{"formula": "Ru", "sg": "Fm-3m", "case": "dilute Ga solute", "xc": "ML-r2SCAN", "ΔH_sol (elemental solute reference) [eV]": -0.33}